Ga2O3 (0001) (corundum structure) with a Pt3Sn (111) overlayer by ML-r2SCAN+rVV10 with HSE06 band edges → n-type barrier height 2.14 eV
Li3PO4 (110) (lithiophosphate structure) with a W (110) overlayer by ML-r2SCAN+rVV10 with HSE06 band edges → n-type barrier height 4.23 eV
SrMoO4 (112) (scheelite structure) with an AgMg (110) overlayer by ML-r2SCAN+rVV10 with HSE06 band edges → n-type barrier height 0.64 eV
Li3PO4 (010) (lithiophosphate structure) with a Sn (100) overlayer by ML-r2SCAN+rVV10 with HSE06 band edges → n-type barrier height 4.56 eV
Ir(111) on Ta2O5(110) (B-type pentoxide structure) by ML-r2SCAN+rVV10 with HSE06 band edges → n-type barrier height 2.27 eV
SiC (110) (zinc blende structure) with a Mo (110) overlayer by ML-r2SCAN+rVV10 with HSE06 band edges → n-type barrier height 0.55 eV
Bi(0001) on ScN(001) (rock salt structure) by ML-r2SCAN+rVV10 with HSE06 band edges → n-type barrier height 0.30 eV
HfGeO4 (112) (scheelite structure) with a Pd (111) overlayer by ML-r2SCAN+rVV10 with HSE06 band edges → n-type barrier height 3.34 eV
SnO2 (110) (rutile structure) with an In (101) overlayer by ML-r2SCAN+rVV10 with HSE06 band edges → n-type barrier height -0.49 eV
Cu2O (111) (cuprite structure) with a Ba (110) overlayer by ML-r2SCAN+rVV10 with HSE06 band edges → n-type barrier height 0.52 eV
ZrO2 (100) (polar orthorhombic hafnia structure) with a TiN (001) overlayer by ML-r2SCAN+rVV10 with HSE06 band edges → n-type barrier height 1.19 eV
GeO2 (110) (rutile structure) with an Au (001) overlayer by ML-r2SCAN+rVV10 with HSE06 band edges → n-type barrier height 0.50 eV
MgAl2O4 (001) (spinel structure) with a Pt3Sn (111) overlayer by ML-r2SCAN+rVV10 with HSE06 band edges → n-type barrier height 3.86 eV
SiO2 (0001) (quartz structure) with a Cd (0001) overlayer by ML-r2SCAN+rVV10 with HSE06 band edges → n-type barrier height 1.91 eV
WO3 (010) (monoclinic tungsten trioxide structure) with a Sb (0001) overlayer by ML-r2SCAN+rVV10 with HSE06 band edges → n-type barrier height 0.17 eV
Ca-ended CaTiO3 (010) (orthorhombic perovskite structure) with a Nb (110) overlayer by ML-r2SCAN+rVV10 with HSE06 band edges → n-type barrier height 0.20 eV
YPO4 (100) (zircon structure) with a Ni (001) overlayer by ML-r2SCAN+rVV10 with HSE06 band edges → n-type barrier height 3.66 eV
BaO-ended BaSnO3 (001) (cubic perovskite structure) with a Rh (111) overlayer by ML-r2SCAN+rVV10 with HSE06 band edges → n-type barrier height 0.06 eV
BeAl2O4 (100) (olivine structure) with a Co (0001) overlayer by ML-r2SCAN+rVV10 with HSE06 band edges → n-type barrier height 5.12 eV
SrO (001) (rock salt structure) with a Re (0001) overlayer by ML-r2SCAN+rVV10 with HSE06 band edges → n-type barrier height 2.03 eV
TiO2-ended SrTiO3 (001) (cubic perovskite structure) with a CoAl (110) overlayer by ML-r2SCAN+rVV10 with HSE06 band edges → n-type barrier height 0.25 eV
Sn-ended SrSnO3 (010) (orthorhombic perovskite structure) with a Nb (110) overlayer by ML-r2SCAN+rVV10 with HSE06 band edges → n-type barrier height 0.13 eV
Ga2O3 (100) (β-gallia structure) with a NiAl (110) overlayer by ML-r2SCAN+rVV10 with HSE06 band edges → n-type barrier height 0.29 eV
B2O3 (01−11) (trigonal boria structure) with a TiAl (101) overlayer by ML-r2SCAN+rVV10 with HSE06 band edges → n-type barrier height 3.05 eV